Bi2SiSe5 in P-1, Va(Bi) defect, in the growth that favours it most by ML-r²SCAN+rVV10 with HSE06 band edges (remark: further charges may be stable) => defect formation energy at mid-gap 0.78 eV
SnTa2O6 in C2/c, W on Ta's site, in the growth that favours it most by ML-r²SCAN with HSE06 band edges (remark: further charges may be stable) => defect formation energy at mid-gap 0.41 eV
MoS2 in P6_3/mmc, molybdenum-site vanadium by an ML model of the study of a defect (r²SCAN+rVV10, against HSE06's band edges) (remark: further charges may be stable) => defect formation energy at mid-gap under the most favorable growth conditions -0.27 eV
Na14Ta7Nb7Sn2O45 in P-3m1, F(O) defect, in the growth that favours it most by ML-r²SCAN with HSE06 band edges (remark: further charges may be stable) => defect formation energy at mid-gap -0.05 eV
KAgTa2Si4O14 in P2_1, Va(O) defect, in the growth that favours it most by ML-r²SCAN with HSE06 band edges (remark: further charges may be stable) => defect formation energy at mid-gap 3.52 eV
MgAl2Te4 in Fd-3m, Te(i) defect, in the growth that favours it most by ML-r²SCAN with HSE06 band edges (remark: further charges may be stable) => defect formation energy at mid-gap 1.92 eV
Ba2BiNbO6 in R-3, N on O's site, in the growth that favours it most by ML-r²SCAN with HSE06 band edges (remark: further charges may be stable) => defect formation energy at mid-gap 2.38 eV
GaFeO3 in Pna2_1, Si(Fe) defect, in the growth that favours it most by ML-r²SCAN with HSE06 band edges (remark: further charges may be stable) => defect formation energy at mid-gap 0.39 eV
CaMgGe3O8 in C2/c, Pm(Ge) defect, in the growth that favours it most by ML-r²SCAN+rVV10 with HSE06 band edges (remark: further charges may be stable) => defect formation energy at mid-gap 2.80 eV
YScO2S in P21/m, O vacancy, in the growth that favours it most by ML-r²SCAN with HSE06 band edges (remark: further charges may be stable) => defect formation energy at mid-gap -0.02 eV
Cu2BeSiS4 in I-42m, Li(Be) defect, in the growth that favours it most by ML-r²SCAN with HSE06 band edges (remark: further charges may be stable) => defect formation energy at mid-gap -0.43 eV
pabstite (BaSnSi3O9), F(O) defect, in the growth that favours it most by ML-r²SCAN with HSE06 band edges (remark: further charges may be stable) => defect formation energy at mid-gap 0.73 eV
Y3GaS6 in Cmc2_1, Si(Ga) defect, in the growth that favours it most by ML-r²SCAN with HSE06 band edges (remark: further charges may be stable) => defect formation energy at mid-gap -0.09 eV
HfSnS3 in Pnma, Zr on Hf's site, in the growth that favours it most by ML-r²SCAN+rVV10 with HSE06 band edges (remark: further charges may be stable) => defect formation energy at mid-gap 0.14 eV
Cu2HgSiTe3S in Cm, Br(S) defect, in the growth that favours it most by ML-r²SCAN+rVV10 with HSE06 band edges (remark: further charges may be stable) => defect formation energy at mid-gap 0.95 eV
YGaTeS2 in I4_1md, Va(Te) defect, in the growth that favours it most by ML-r²SCAN+rVV10 with HSE06 band edges (remark: further charges may be stable) => defect formation energy at mid-gap 2.40 eV